Estimates for ideal, clean interfaces

P63/mmc V2AlC(0001) on Pnma SrZnO2(001) / estimated r²SCAN+rVV10 (remark: this method failed a lab check: work of separation) / work of separation 3.6 J/m²
Fm-3m TiN(100)/P2_1/m HfTe3(001) interface / estimated r²SCAN+rVV10 / work of separation 1.2 J/m²
Fm-3m Co2MnSi(111) on P63/mmc TlInS2(0001) / estimated r²SCAN+rVV10 (remark: this method failed a lab check: work of separation) / work of separation 1.2 J/m²
Ccce AuSn4(001)/P-6m2 ZrTe(11-20) interface / estimated r²SCAN+rVV10 / work of separation 1.3 J/m²
P2_13 CoSi(100)/Fm-3m NdS(100) interface / estimated r²SCAN+rVV10 / work of separation 2 J/m²
Pnma SrGd2O4(001)/Pmc2_1 ScAlN2(110) [wurtzite (10-10)] interface / estimated r²SCAN+rVV10 / work of separation 1.7 J/m²
I4_1/amd Sn(110)/P6/mmm LaCu2(10-11) interface / estimated r²SCAN+rVV10 / work of separation 2.1 J/m²
P6/mmm ThNi2(0001)/Cmcm YGe(010) interface / estimated r²SCAN+rVV10 / work of separation 3.3 J/m²